ML-r2SCAN meta-GGA predicts that Vac_{Fe}^{0} in Fe3Mn7 [P2_1] (Fe-rich) has an E_form of 1.52 eV.
ML-r2SCAN meta-GGA predicts that a PdCoO2 contact on diamond(001) has an interface energy E_int of 2.42 J/m².
ML-r2SCAN meta-GGA gives amorphous Au84Ge16 oxynitride with 13% N (remark: a learned potential made the glass) a static dielectric constant of 14.7.
ML-r²SCAN+rVV10 predicts that Mn3ZnTe4(112) [P-1] has a VBM depth below vacuum of 5.37 eV.
ML-r²SCAN+rVV10 with HSE06 band edges predicts that Nb_{Li} in NbLiRb2S4 [P2_1] (remark: further charges may be stable) has a transition level ε(1+/0) measured from the VBM of 2.17 eV.
ML-r²SCAN+rVV10 with HSE06 band edges gives Al(001) on ZrO2(001) (baddeleyite structure) an electron barrier height of 0.86 eV.
ML-r²SCAN+rVV10 gives Ga0.46Zr0.25Zn0.16P0.13O1.68 glass (remark: a learned potential made the glass) a Young's modulus E of 100 GPa.
ML-r2SCAN meta-GGA gives CaSe2F [R-3] an effective mass of electrons of 0.58 m_e.